Rough figures, taken from calculations and perturbed at random.

The approximate r2SCAN result for the highest transition state energy for dopant hopping of Cd-vacancy-assisted migration of Cd-site Ti in cadmium telluride (q = 0) is 0.64 eV.
The approximate r2SCAN value of the highest transition state energy for dopant hopping for Mo-vacancy-assisted migration of Mo-site Ni in molybdenum is about 0.81 eV.
As for As-vacancy-assisted migration of As-site Te in aluminum arsenide (q = 0), the highest transition state energy for dopant hopping with approximate r2SCAN comes out at about 2.47 eV.
Estimated highest transition state energy for dopant hopping for Ga-vacancy-assisted migration of Ga-site Zr in β-gallium(III) oxide (q = -2) (remark: r2SCAN's barrier changed by -0.36 eV from the smaller supercell to the larger, so it may not be converged in the cell's size) (approximate r2SCAN): 1.89 eV.
